# Values estimated by a neural network for known or invented materials (not simulated directly)

ML-HSE06 with spin–orbit coupling run on In0.125Al0.5Ga0.375As/Hg0.1875Zn0.8125Se0.8125Te0.1875 heterojunction (substrate: InP(001)) (remark: this method failed a lab check) finished: conduction-band edge of Hg0.1875Zn0.8125Se0.8125Te0.1875 above that of In0.125Al0.5Ga0.375As = -0.37 eV
ML-HSE06 with spin–orbit coupling run on Ga0.6875In0.3125Sb/Al0.1875In0.8125Sb heterojunction (substrate: AlSb(001)) (remark: this method failed a lab check) finished: conduction-band edge of In0.8125Al0.1875Sb above that of In0.3125Ga0.6875Sb = 0.23 eV
ML-HSE06 with spin–orbit coupling run on AlAs0.3125P0.6875/In0.0625Al0.875Ga0.0625As0.8125Sb0.1875 on Cd0.625Mg0.375S(110) (remark: this method failed a lab check) finished: conduction-band edge of In0.0625Al0.875Ga0.0625As0.8125Sb0.1875 above that of AlAs0.3125P0.6875 = 0.39 eV
ML-HSE06 with spin–orbit coupling run on Cd0.3125Zn0.6875S/In0.25Al0.75As0.8125Sb0.1875 heterojunction (substrate: AlP0.6875Sb0.3125(001)) (remark: this method failed a lab check) finished: conduction-band edge of In0.25Al0.75As0.8125Sb0.1875 above that of Zn0.6875Cd0.3125S = 0.36 eV
ML-HSE06 with spin–orbit coupling run on Al0.5Ga0.5As/Al0.375In0.625N on GaAs(110) (remark: this method failed a lab check) finished: conduction-band edge of Al0.375In0.625N above that of Al0.5Ga0.5As = -0.90 eV
ML-HSE06 with spin–orbit coupling run on In0.75Ga0.25As0.875Sb0.125/InSb0.5P0.5 heterojunction (substrate: InP(001)) (remark: this method failed a lab check) finished: conduction-band edge of InP0.5Sb0.5 above that of In0.75Ga0.25As0.875Sb0.125 = 0.48 eV
ML-HSE06 with spin–orbit coupling run on AlAs0.625P0.375/Hg0.125Cd0.875Se on GaSb(001) (remark: this method failed a lab check) finished: conduction-band edge of Hg0.125Cd0.875Se above that of AlAs0.625P0.375 = -0.60 eV
ML-HSE06 with spin–orbit coupling run on germanium/Ge0.5Si0.5 heterojunction (substrate: Ge0.9Sn0.1(001)) (remark: this method failed a lab check) finished: conduction-band edge of Si0.5Ge0.5 above that of Ge = -0.30 eV
ML-HSE06 with spin–orbit coupling run on In0.9375Al0.0625As0.8125Sb0.1875/aluminum antimonide heterojunction (substrate: Al0.3125Ga0.6875Sb(001)) (remark: this method failed a lab check) finished: conduction-band edge of AlSb above that of In0.9375Al0.0625As0.8125Sb0.1875 = 1.32 eV
ML-HSE06 with spin–orbit coupling run on In0.375Al0.375Ga0.25As/InP0.6875As0.3125 heterojunction (substrate: In0.25Ga0.75As(001)) (remark: this method failed a lab check) finished: conduction-band edge of InAs0.3125P0.6875 above that of In0.375Al0.375Ga0.25As = -0.30 eV
ML-HSE06 with spin–orbit coupling run on indium phosphide/Al0.375Ga0.625As0.875Sb0.125 heterojunction (substrate: InP(110)) (remark: this method failed a lab check) finished: conduction-band edge of Al0.375Ga0.625As0.875Sb0.125 above that of InP = 0.11 eV
ML-HSE06 with spin–orbit coupling run on AlSb0.25As0.75/Al0.125In0.875P heterojunction (substrate: GaAs(110)) (remark: this method failed a lab check) finished: conduction-band edge of In0.875Al0.125P above that of AlAs0.75Sb0.25 = 0.05 eV
ML-HSE06 with spin–orbit coupling run on Al0.875In0.125P/InP0.1875As0.8125 heterojunction (substrate: GaAs(001)) (remark: this method failed a lab check) finished: conduction-band edge of InAs0.8125P0.1875 above that of In0.125Al0.875P = -0.37 eV
ML-HSE06 with spin–orbit coupling run on Ge0.78125Si0.21875/Si0.46875Ge0.40625Sn0.125 heterojunction (substrate: Si0.5Ge0.5(001)) (remark: this method failed a lab check) finished: conduction-band edge of Si0.46875Ge0.40625Sn0.125 above that of Si0.21875Ge0.78125 = -0.16 eV
ML-HSE06 with spin–orbit coupling run on Al0.75In0.25N/Zn0.9375Cd0.0625O heterojunction (substrate: ZnO(0001)) (remark: this method failed a lab check) finished: conduction-band edge of Cd0.0625Zn0.9375O above that of In0.25Al0.75N = -0.66 eV
ML-HSE06 with spin–orbit coupling run on MgSe0.6875S0.3125/gallium antimonide heterojunction (substrate: InP(001)) (remark: this method failed a lab check) finished: conduction-band edge of GaSb above that of MgS0.3125Se0.6875 = -0.13 eV
ML-HSE06 with spin–orbit coupling run on Ga0.4375In0.5625As/Al0.5In0.5As heterojunction (substrate: In0.962Ga0.038P(110)) (remark: this method failed a lab check) finished: conduction-band edge of In0.5Al0.5As above that of In0.5625Ga0.4375As = 0.52 eV
ML-HSE06 with spin–orbit coupling run on AlSb0.9375As0.0625/InSb0.125As0.875 heterojunction (substrate: Al0.625Ga0.375Sb(001)) (remark: this method failed a lab check) finished: conduction-band edge of InAs0.875Sb0.125 above that of AlAs0.0625Sb0.9375 = -1.42 eV
ML-HSE06 with spin–orbit coupling run on In0.5Al0.125Ga0.375As/In0.375Al0.625As0.5625Sb0.4375 on Al0.5625Ga0.4375Sb(001) (remark: this method failed a lab check) finished: conduction-band edge of In0.375Al0.625As0.5625Sb0.4375 above that of In0.5Al0.125Ga0.375As = 0.77 eV
ML-HSE06 with spin–orbit coupling run on In0.5Al0.5As0.625Sb0.375/gallium antimonide heterojunction (substrate: InAs(001)) (remark: this method failed a lab check) finished: conduction-band edge of GaSb above that of In0.5Al0.5As0.625Sb0.375 = 0.16 eV
ML-HSE06 with spin–orbit coupling run on In0.375Al0.5Ga0.125N/Al0.75In0.25N heterojunction (substrate: GaN(0001)) (remark: this method failed a lab check) finished: conduction-band edge of In0.25Al0.75N above that of In0.375Al0.5Ga0.125N = 0.60 eV
ML-HSE06 with spin–orbit coupling run on indium phosphide/Ga0.9375Al0.0625Sb heterojunction (substrate: Ge(110)) (remark: this method failed a lab check) finished: conduction-band edge of Al0.0625Ga0.9375Sb above that of InP = 0.12 eV
ML-HSE06 with spin–orbit coupling run on Ge0.5625Si0.4375/magnesium sulfide heterojunction (substrate: GaAs(001)) (remark: this method failed a lab check) finished: conduction-band edge of MgS above that of Si0.4375Ge0.5625 = 0.55 eV
ML-HSE06 with spin–orbit coupling run on In0.1875Al0.0625Ga0.75Sb/In0.8125Al0.0625Ga0.125As heterojunction (substrate: GaSb(001)) (remark: this method failed a lab check) finished: conduction-band edge of In0.8125Al0.0625Ga0.125As above that of In0.1875Al0.0625Ga0.75Sb = -0.79 eV
ML-HSE06 with spin–orbit coupling run on In0.3125Ga0.6875As0.25Sb0.75/In0.3125Al0.6875As on GaSb(110) (remark: this method failed a lab check) finished: conduction-band edge of In0.3125Al0.6875As above that of In0.3125Ga0.6875As0.25Sb0.75 = 0.02 eV
ML-HSE06 with spin–orbit coupling run on Al0.0625In0.9375As/InAs0.25P0.4375Sb0.3125 heterojunction (substrate: InAs0.1875P0.5Sb0.3125(001)) (remark: this method failed a lab check) finished: conduction-band edge of InAs0.25P0.4375Sb0.3125 above that of In0.9375Al0.0625As = 0.22 eV
ML-HSE06 with spin–orbit coupling run on indium phosphide/GaSb0.6875As0.3125 heterojunction (substrate: In0.375Al0.625As(001)) (remark: this method failed a lab check) finished: conduction-band edge of GaAs0.3125Sb0.6875 above that of InP = 0.32 eV
ML-HSE06 with spin–orbit coupling run on ZnTe0.0625Se0.9375/Cd0.375Mg0.625S0.75Se0.125Te0.125 heterojunction (substrate: GaAs(001)) (remark: this method failed a lab check) finished: conduction-band edge of Cd0.375Mg0.625S0.75Se0.125Te0.125 above that of ZnSe0.9375Te0.0625 = -0.10 eV
ML-HSE06 with spin–orbit coupling run on Ge0.3125Si0.6875/Al0.25Ga0.75As0.4375P0.5Sb0.0625 heterojunction (substrate: AlP0.625Sb0.375(001)) (remark: this method failed a lab check) finished: conduction-band edge of Al0.25Ga0.75As0.4375P0.5Sb0.0625 above that of Si0.6875Ge0.3125 = 0.57 eV
ML-HSE06 with spin–orbit coupling run on Al0.5625In0.4375As/Al0.375In0.625P heterojunction (substrate: InP(110)) (remark: this method failed a lab check) finished: conduction-band edge of In0.625Al0.375P above that of In0.4375Al0.5625As = 0.04 eV
ML-HSE06 with spin–orbit coupling run on Zn0.1875Mg0.8125S/Al0.3125Ga0.6875As on GaAs(001) (remark: this method failed a lab check) finished: conduction-band edge of Al0.3125Ga0.6875As above that of Zn0.1875Mg0.8125S = -0.11 eV
ML-HSE06 with spin–orbit coupling run on Ga0.875Al0.125Sb/In0.1875Al0.75Ga0.0625As0.25Sb0.75 heterojunction (substrate: InAs(001)) (remark: this method failed a lab check) finished: conduction-band edge of In0.1875Al0.75Ga0.0625As0.25Sb0.75 above that of Al0.125Ga0.875Sb = 0.30 eV